Estimates for ideal, clean interfaces

| Formula | Functional | Remark | Ideal work of separation (W_sep) [J/m^2] |
|---|---|---|---|
| Fm-3m Yb(100) on R-3 SbI3(10-11) | ML-estimated r²SCAN+rVV10 | this method failed a lab check: work of separation | 1.75 |
| SiO2 (001) [I-42d] on top of tetragonal Ga2AsP (001) [zincblende (100)] | ML-estimated r²SCAN+rVV10 | - | 1.11 |
| delafossite PtCoO2 (11-20) on top of 3C-Ag (110) | ML-estimated r²SCAN+rVV10 | - | 1.72 |
| orthorhombic FeAl3Si2 (001) on top of tetragonal PrOCl (001) | ML-estimated r²SCAN+rVV10 | this method failed a lab check: work of separation | 0.64 |
| P4/nmm InBi(001) on P6/mmm MgB2(10-11) | ML-estimated r²SCAN+rVV10 | - | 0.81 |
| hexagonal Ru (0001) on top of orthorhombic LaAsTe (100) | ML-estimated r²SCAN+rVV10 | this method failed a lab check: work of separation | 2.22 |
| cubic Nb3Pt (110) on top of cubic SrTl (110) | ML-estimated r²SCAN+rVV10 | - | 2.49 |
| orthorhombic MoP2 (010) on top of orthorhombic Ru4Si3 (001) | ML-estimated r²SCAN+rVV10 | - | 2.81 |